Estimates for ideal, clean interfaces

ML-estimated r²SCAN+rVV10 run on tungsten mononitride (0001) [P-6m2] deposited on CsS (010) [Immm] (remark: this method failed a lab check: work of separation) finished: separation work = 1.67 J m⁻²
ML-estimated r²SCAN+rVV10 run on SrSn2As2 (0001) [R-3m] deposited on copper indium telluride (110) [I-42d] (remark: this method failed a lab check: work of separation) finished: separation work = 0.33 J m⁻²
ML-estimated r²SCAN+rVV10 run on strontium manganite (100) [Pm-3m] deposited on lithium fluoride (100) [Fm-3m] finished: separation work = 1.1 J m⁻²
ML-estimated r²SCAN+rVV10 run on TiGa3 (001) [I4/mmm] deposited on sodium telluride (111) [Fm-3m] (remark: this method failed a lab check: work of separation) finished: separation work = 0.57 J m⁻²
ML-estimated r²SCAN+rVV10 run on P-3m1 La2O2S(0001) on Pnma BaCu2Se2(100) finished: separation work = 1.12 J m⁻²
ML-estimated r²SCAN+rVV10 run on strontium (10-11) [P63/mmc] deposited on molybdenum dioxide (100) [P42/mnm] finished: separation work = 2.43 J m⁻²
ML-estimated r²SCAN+rVV10 run on boron nitride (0001) [P63/mmc] deposited on beryllium selenide (111)A [F-43m] finished: separation work = 0.38 J m⁻²
ML-estimated r²SCAN+rVV10 run on I-4 Cu2ZnSnSe4(001) on Pm-3m KMnF3(100) finished: separation work = 0.88 J m⁻²
ML-estimated r²SCAN+rVV10 run on InGaN2 (010) [Pmc21] [wurtzite (10-10)] deposited on disilicon dinitride oxide (010) [Cmc21] finished: separation work = 1.78 J m⁻²
ML-estimated r²SCAN+rVV10 run on molybdenum ditelluride (0001) [P63/mmc] deposited on palladium tetrafluoride (100) [Fdd2] finished: separation work = 1.05 J m⁻²
ML-estimated r²SCAN+rVV10 run on P213 RuGe(100) on Fm-3m BaTe(100) finished: separation work = 1.41 J m⁻²
ML-estimated r²SCAN+rVV10 run on Pm-3m ScPd3(111) on Pm-3m BaMoO3(111) finished: separation work = 3.18 J m⁻²
ML-estimated r²SCAN+rVV10 run on dicobalt silicide (001) [Pnma] deposited on Ti2GaN (10-10) [P63/mmc] finished: separation work = 2.23 J m⁻²
ML-estimated r²SCAN+rVV10 run on Ti2AlC (0001) [P63/mmc] deposited on cobalt aluminide (100) [Pm-3m] finished: separation work = 5.76 J m⁻²
ML-estimated r²SCAN+rVV10 run on Cu3Al (100) [Pmmn] deposited on magnesium germanide (111) [Fm-3m] (remark: this method failed a lab check: work of separation) finished: separation work = 1.31 J m⁻²
ML-estimated r²SCAN+rVV10 run on AgMg(110) on Ti-ended PbTiO3(100) (tetragonal perovskite structure) (remark: this method failed a lab check: a work of adhesion's change between two substrates) finished: ideal work of separation (W_sep) = 1.31 J m⁻²
ML-estimated r²SCAN+rVV10 run on Ru5Si3 (100) [Pbam] deposited on B13C2 (01-12) [R-3m] finished: separation work = 4.7 J m⁻²
ML-estimated r²SCAN+rVV10 run on Pm-3m BaMoO3(110) on P63/mmc LaSeF(10-12) (remark: this method failed a lab check: work of separation) finished: separation work = 1.63 J m⁻²
ML-estimated r²SCAN+rVV10 run on dimolybdenum boride (001) [I4/mcm] deposited on silver (110) [Fm-3m] finished: separation work = 2.74 J m⁻²
ML-estimated r²SCAN+rVV10 run on Zr5Ge3 (10-10) [P63/mcm] deposited on zirconium (0001) [P63/mmc] finished: separation work = 3.58 J m⁻²
ML-estimated r²SCAN+rVV10 run on Cmcm ScSi(111) on F-43m BeSe(110) (remark: this method failed a lab check: work of separation) finished: separation work = 0.9 J m⁻²
ML-estimated r²SCAN+rVV10 run on Fd-3m YIr2(100) on Fm-3m SrO(100) (remark: this method failed a lab check: work of separation) finished: separation work = 1.81 J m⁻²
ML-estimated r²SCAN+rVV10 run on ThNi2 (0001) [P6/mmm] deposited on Ta2GaC (0001) [P63/mmc] finished: separation work = 5.21 J m⁻²
ML-estimated r²SCAN+rVV10 run on molybdenum (100) [Im-3m] deposited on silver molybdate (110) [Fd-3m] (remark: this method failed a lab check: work of separation) finished: separation work = 3.05 J m⁻²